monolayer Bi2Te3 supported on Ti (11-20) / ML-r2SCAN+rVV10 with HSE06 band edges (remark: this method failed a lab check) / n-type Schottky barrier: -0.58 eV
monolayer WSSe (S side down) on In(101) / ML-r2SCAN+rVV10 with HSE06 band edges (remark: this method failed a lab check) / n-type Schottky barrier: 0.25 eV
monolayer antimonene supported on Mo (111) / ML-r2SCAN+rVV10 with HSE06 band edges (remark: this method failed a lab check) / n-type Schottky barrier: 1.03 eV
monolayer BiOCl supported on Sn (100) / ML-r2SCAN+rVV10 with HSE06 band edges (remark: this method failed a lab check) / n-type Schottky barrier: -0.23 eV
monolayer MoTe2 supported on In (001) / ML-r2SCAN+rVV10 with HSE06 band edges (remark: this method failed a lab check) / n-type Schottky barrier: 0.46 eV
monolayer GeSe supported on CuZn (110) / ML-r2SCAN+rVV10 with HSE06 band edges (remark: this method failed a lab check) / n-type Schottky barrier: 0.97 eV
monolayer BiOBr supported on 1T-TaSe2 / ML-r2SCAN+rVV10 with HSE06 band edges (remark: this method failed a lab check) / n-type Schottky barrier: 0.17 eV
monolayer h-BN supported on TaC (100) / ML-r2SCAN+rVV10 with HSE06 band edges (remark: this method failed a lab check) / n-type Schottky barrier: 2.00 eV